Approximate values: calculated results with some random noise added.

Approximate DFT (r2SCAN) puts the highest saddle-point energy for solute jumps for migration of the Sr_Ge–v_Ge pair in germanium dioxide (P42/mnm, rutile, q = -6) (remark: The guest and the vacancy have formal charges of one sign, so they may repel, and be kept together only by the definition) at about 2.1 eV.
The Ec(Ge0.96875Sn0.03125) - Ec(Si0.1875Ge0.8125) obtained with approximate HSE06 + spin-orbit coupling for the interface of Si0.1875Ge0.8125 with Ge0.96875Sn0.03125, (001) orientation, at the in-plane lattice constant of Ge is about -0.1 eV.
Note on the Al_Zr-F_O associate in monoclinic zirconia (P21/c): E(d = 4.91 Å) − E(nearest pair) for q = 0 (lowest found) with approximate DFT (r2SCAN) is about 0.23 eV.
Within approximate hybrid DFT (HSE06), the metastable transition level ε(1+/0) measured down from the CBM for P on Ge's site next to interstitial O in zinc-blende SiGe (F-43m, an ordered alloy) comes to about 0.37 eV.
For the metastable transition level ε(5-/6-) measured from the VBM of C on Al's site next to Ge on Al's site in α-Al2O3 (R-3c) (remark: C_Al–Ge_Al(-6) has rearranged away from the named sites; some electrons of C_Al–Ge_Al(-6) may be the host's own; C_Al–Ge_Al(-6) may not be converged), approximate hybrid DFT (HSE06) yields 7.49 eV.
The approximate hybrid DFT (HSE06) functional places the binding energy Eb (Fermi level at the conduction band minimum, positive if bound) for the Cl_O-Sc_Zr associate in monoclinic zirconia (P21/c) at 0.40 eV.
Going by approximate hybrid DFT (HSE06), the Ec(GaAs) - Ec(Ge) for the interface of GaAs grown on (110) germanium should be about -0.01 eV.
According to approximate hybrid DFT (HSE06), the highest saddle-point energy for solute jumps for migration of the In_Ga–v_Ga pair in gallium oxide (C2/m, β-phase, q = -3) (remark: The r2SCAN search in the smaller supercell gave a path whose top lies 0.4 eV above this path's highest saddle in that same cell) equals about 1.74 eV.
Estimated highest saddle-point energy for solute jumps for migration of the Mo_Co–v_Co pair in cobalt (P63/mmc, hcp) (approximate DFT (r2SCAN)): 0.19 eV.
What does approximate hybrid DFT (HSE06) give for the transition level ε(0/1-) measured down from the CBM of the N_O-v_O associate in ordered Hf0.5Zr0.5O2 (Pc, ordered alloy phase) (remark: a level of N_O–v_O may be missing)? 1.66 eV.
With the approximate hybrid DFT (HSE06) functional, the binding energy Eb (neutral defects, positive if bound) for Al on Zr's site next to Sc on Hf's site in HfZrO4 (Pc, an ordered alloy) (remark: the host may rearrange around Al_Zr–Sc_Hf(0); Al_Zr–Sc_Hf can rearrange into a lower defect) works out to 1.16 eV.
Turning to Mo Σ3(111) with substitutional O at one expanded GB site in a cell of 2 times the boundary area, the approximate r2SCAN (Ansatz, on a learned potential's structure, mesh ang: 32) energy of segregation per defect amounts to -1.75 eV.
Our approximate r2SCAN (VASP, on a learned potential's structure, coarse mesh) estimate of the energy of segregation per defect for a Σ17(530) grain boundary in W with F in hole 1 and S in hole 3 and its tight atom taken out is about -3.14 eV.
The short answer is that the approximate DFT (r2SCAN) metastable transition level ε(2-/3-) measured from the VBM for the v_Ti-H_i associate in tetragonal strontium titanate (I4/mcm) (remark: sensitive to the host's soft mode; the perfect host can distort, which the reference lacks) is -0.6 eV.
Q: What is the approximate hybrid DFT (HSE06) binding energy Eb (neutral defects, positive if bound) for the N_Si-F_i associate in c-silicon? A: about 2.6 eV.
For Sn_Si at the a-Hf0.50Si0.50/Si contact (sample 3, plane 2, site 2, neighbours: 1 Hf, 4 Si), the approximate r2SCAN (VASP, relaxed, spin orbit: False) segregation energy relative to the bulk is -0.22 eV.
In this work, the binding energy Eb (neutral defects, positive if bound) for the Sb_Si-Sn_Ge associate in zincblende Si0.5Ge0.5 (ordered alloy phase) (remark: Sn_Ge(0) can rearrange into a lower defect) at the approximate hybrid DFT (HSE06) level is 0.10 eV.
